Machine-learning estimates, not calculations

## LiTl(100) [Pm-3m]/PdSi(011) [Pnma] stack
estimated r2SCAN+rVV10 results
interfacial work of separation: 1.85 J/m^2

## Pd7Se4(110) [P21212]/ZrPtGe(001) [Pnma] stack
estimated r2SCAN+rVV10 results
interfacial work of separation: 2.76 J/m^2

## P6/mmm TiB2(10-12) on P63/mmc MoTe2(0001)
estimated r2SCAN+rVV10 results
remark: this method failed a lab check: work of separation
interfacial work of separation: 1.12 J/m^2

## TmIn3(100) [Pm-3m]/TiAl(110) [P4/mmm] stack
estimated r2SCAN+rVV10 results
interfacial work of separation: 2.4 J/m^2

## Pt6Si5(001) [P21/m]/NbO2(100) [I41/a] stack
estimated r2SCAN+rVV10 results
remark: this method failed a lab check: work of separation
interfacial work of separation: 1.61 J/m^2

## Pm-3n W(100) on R-3m NaInS2(10-14)
estimated r2SCAN+rVV10 results
remark: this method failed a lab check: work of separation
interfacial work of separation: 1.96 J/m^2

## P6/mmm MgB2(10-10) on Pm-3m MgAu(111)
estimated r2SCAN+rVV10 results
interfacial work of separation: 2.33 J/m^2

## Pt(111) [Fm-3m]/NaN3(11-20) [R-3m] stack
estimated r2SCAN+rVV10 results
remark: this method failed a lab check: work of separation
interfacial work of separation: 0.76 J/m^2